Estimates from a network trained on simulations

At the ML-r2SCAN level, Ba3Cu in No. 123 shows an enthalpy of formation of 0.0 eV per atom.

At the ML-r2SCAN level, YC2 on InGaAs2(001) shows an areal energy density of the interface of -0.3 J/m².

At the ML-r²SCAN with HSE06 band edges level, VB on InAlAs2(001) (remark: this method failed a lab check) shows an n-type SBH of 0.6 eV.

At the ML-r²SCAN+rVV10 level, amorphous Si82H18 at 1.639 g/cm³ (remark: a learned potential made the glass) shows an E_form of 0.3 eV per atom.

According to ML-r2SCAN, Y3O2F5 in Pnma has an enthalpy of formation of -3.9 eV per atom.

At the ML-r²SCAN+rVV10 level, Na3Al2Zn4GaCu8 in No. 187 shows an enthalpy of formation of 0.0 eV per atom.

At the ML-r²SCAN+rVV10 level, non-crystalline La14.8B8.8W6Ge5.6O64.7 (remark: a learned potential made the glass) shows a density (d) of 5.5 g/cm^3.

According to ML-r²SCAN+rVV10, Ga2SnTe (010) in No. 26 has a valence band maximum below the vacuum level of 4.5 eV.

At the ML-r²SCAN+rVV10 with HSE06 band edges level, monolayer MoSSe (Se side down) supported on PtTe (remark: this method failed a lab check) shows an n-type SBH of 1.2 eV.

At the ML-r2SCAN level, NbRh deposited on SiGe(110) shows an areal energy density of the interface of -0.1 J/m².

According to ML-r2SCAN, BNT (NaBiTi2O6) in No. 15 has an electron effective mass of 2.6 m_e.

According to ML-HSE06 with spin–orbit coupling, In0.3125Al0.375Ga0.3125As/Cd0.5Hg0.5S (substrate: GaAs0.375Sb0.625(001)) (remark: this method failed a lab check) has a conduction-band edge of Hg0.5Cd0.5S above that of In0.3125Al0.375Ga0.3125As of -0.8 eV.